These calculated values have been blurred a little, so none is exact.

Result for Ga in place of Ge or Si at the interface of Ge on Si(111) (1.95×10¹⁴ per cm²), approximate DFT (r2SCAN) level, ΔE_seg (bulk Si → interface): about -0.45 eV.
The predicted bulk-to-interface segregation energy ΔE_seg (AlAs bulk reference) for interfacial As-site Bi in the AlAs/GaAs(001) heterostructure (1.56×10¹⁴ cm⁻²), using approximate DFT (r2SCAN), is -0.46 eV.
Entry for substitutional N on Ge or Si sites at the Si₀.₅Ge₀.₅/Si(110) interface (1.19×10¹⁴ cm⁻²) (remark: another sort of site lies lower; the alloy is an ordered stand-in): approximate hybrid DFT (HSE06) ΔE_seg (bulk Si → interface) = -0.06 eV.
System: Te_Ge or Te_Si at the Si₀.₅Ge₀.₅/Ge(001) heterointerface (1.55×10¹⁴ cm⁻²) (remark: the alloy is an ordered stand-in); functional: approximate hybrid DFT (HSE06); ΔE_seg (bulk Ge → interface): -0.10 eV.
Using approximate hybrid DFT (HSE06), we find that the bulk-to-interface segregation energy ΔE_seg (In₀.₅Ga₀.₅P bulk reference) for Te_As or Te_P at the In₀.₅Ga₀.₅P/GaAs(001) interface (1.56×10¹⁴ cm⁻²) is 0.0 eV.
